Estimated by a model fitted to DFT

ML-r2SCAN+rVV10 gives a film of PdHg(101) (P4/mmm) on KAlF<sub>4</sub>(001) (P4/mbm) (remark: this method failed a lab check: work of separation) a work of separation of 0.2 J/m². ML-r2SCAN+rVV10 predicts that a film of SiGe(110) (F-43m) on KNiF<sub>3</sub>(100) (Pm-3m) has a work of separation of 0.6 J/m². ML-r2SCAN+rVV10 predicts that a film of Sb(01-15) (R-3m) on Au(110) (Fm-3m) has a work of separation of 1.3 J/m². ML-r2SCAN+rVV10 gives a film of Ag(111) (Fm-3m) on SiO<sub>2</sub>(001) (P4<sub>1</sub>2<sub>1</sub>2) (remark: this method failed a lab check: work of separation) a work of separation of 1 J/m². ML-r2SCAN+rVV10 gives I41/amd Sn(101) on R-3m Ba3V2O8(0001) (remark: this method failed a lab check: work of separation) a work of separation of 0.4 J/m². ML-r2SCAN+rVV10 predicts that Pnnm PtGe2(101) on P63/mmc VP(10-10) has a work of separation of 2.2 J/m². ML-r2SCAN+rVV10 predicts that a film of PdHg(110) (P4/mmm) on CdSe(0001)B (P6<sub>3</sub>mc) (remark: this method failed a lab check: work of separation) has a work of separation of 1 J/m². ML-r2SCAN+rVV10 gives a Ce(111)/LaScO<sub>3</sub>(100) stack (remark: this method failed a lab check: a work of adhesion's change between two substrates) a work of separation of 1.7 J/m². ML-r2SCAN+rVV10 gives a film of Ta<sub>3</sub>Al<sub>2</sub>C(110) (P4<sub>1</sub>32) on CdS(110) (F-43m) (remark: this method failed a lab check: work of separation) a work of separation of 2 J/m². ML-r2SCAN+rVV10 gives a Ca(111)/polar orthorhombic hafnia-type ZrO<sub>2</sub>(110) stack (remark: this method failed a lab check: a work of adhesion's change between two substrates) a work of separation of 1.6 J/m². ML-r2SCAN+rVV10 gives P63/mmc AlTi4N3(0001) on P-3m1 BaMg2As2(0001) (remark: this method failed a lab check: work of separation) a work of separation of 2 J/m². ML-r2SCAN+rVV10 predicts that a film of Pd<sub>3</sub>B(010) (Pnma) on Hf<sub>3</sub>Ge<sub>2</sub>(110) (P4/mbm) has a work of separation of 4.1 J/m². ML-r2SCAN+rVV10 predicts that Pm-3m SrTl(111) on P312 SrGeTeO6(0001) (remark: this method failed a lab check: work of separation) has a work of separation of 1.6 J/m². ML-r2SCAN+rVV10 gives an Al<sub>3</sub>Sc(111)/Ti-terminated Ti<sub>2</sub>AlN(0001) stack (remark: this method has passed no lab check, and failed one on pairs that react) a work of separation of 3.8 J/m². ML-r2SCAN+rVV10 predicts that a film of Nb<sub>5</sub>N<sub>6</sub>(0001) (P6<sub>3</sub>/mcm) on HfTe<sub>2</sub>(0001) (P-3m1) has a work of separation of 1.5 J/m². ML-r2SCAN+rVV10 gives Fm-3m CoSi2(111) on Pm-3m MgAu(100) a work of separation of 2.4 J/m². ML-r2SCAN+rVV10 gives a film of ZnFe<sub>2</sub>O<sub>4</sub>(100) (Fd-3m) on SnF<sub>3</sub>(100) (Fm-3m) a work of separation of 1.5 J/m². ML-r2SCAN+rVV10 predicts that a film of YbHg(110) (Pm-3m) on LuNiSb(110) (F-43m) (remark: this method failed a lab check: work of separation) has a work of separation of 2 J/m². ML-r2SCAN+rVV10 predicts that a film of Nb<sub>5</sub>Si<sub>3</sub>(110) (I4/mcm) on PdGa(110) (P2<sub>1</sub>3) has a work of separation of 3.7 J/m². ML-r2SCAN+rVV10 predicts that a film of BaTiO<sub>3</sub>(100) (P4mm) on Nd<sub>2</sub>O<sub>2</sub>Se(01-11) (P-3m1) has a work of separation of 1.5 J/m². ML-r2SCAN+rVV10 predicts that a film of HoTl(100) (Pm-3m) on FeP<sub>2</sub>(010) (Pnnm) (remark: this method failed a lab check: work of separation) has a work of separation of 3.1 J/m². ML-r2SCAN+rVV10 predicts that an Ir(111)/C54-type TiSi<sub>2</sub>(111) stack (remark: this method has passed no lab check, and failed one on pairs that react) has a work of separation of 4.2 J/m². ML-r2SCAN+rVV10 gives a film of Ta<sub>2</sub>N(10-10) (P-31m) on BaMg<sub>2</sub>Sb<sub>2</sub>(0001) (P-3m1) (remark: this method failed a lab check: work of separation) a work of separation of 2 J/m². ML-r2SCAN+rVV10 predicts that P63/mmc Nb2AlC(0001) on Cmcm TaB(111) has a work of separation of 5.5 J/m².